## Cs₄PtAu₂ (I4̄2d)
ML-DFT (r2SCAN) results
mh: 2.89 mₑ

## C₄H₁₂LiRbN₂O₈S₄ (C2/c)
ML-r²SCAN+rVV10 results
mh: 19.0 mₑ

## YZnInTe2P (P-1)
ML-r²SCAN+rVV10 results
mh: 0.60 mₑ

## Bi(NO₃)(SeO₄)·3H₂O (P2₁/m)
ML-r²SCAN+rVV10 results
mh: 5.3 mₑ

## SrIn₂NpF₈ (Pmmm)
ML-DFT (r2SCAN) results
mh: 1.67 mₑ

## CsYGeOSe₂ (C2/m)
ML-r²SCAN+rVV10 results
mh: 1.26 mₑ

## ScTaO4 (P2/c)
ML-DFT (r2SCAN) results
mh: 3.07 mₑ

## MgAs₂Cl₂ (P3̄m1)
ML-HSE06 with spin-orbit coupling where it matters, averaged at 300 K results
direction-averaged hole mass from HSE06: 0.56 mₑ

## Rb₂NbF₇ (R3m)
ML-DFT (r2SCAN) results
mh: 26.7 mₑ

## LiH₃ (Pnma)
ML-r²SCAN+rVV10 results
mh: 1.35 mₑ

## Be₂(NH₃)B₂N₂F₄ (P3)
ML-r²SCAN+rVV10 results
mh: 1.18 mₑ

## Al3InSb2(PO4)6 (R3)
ML-r²SCAN+U results
mh: 11.8 mₑ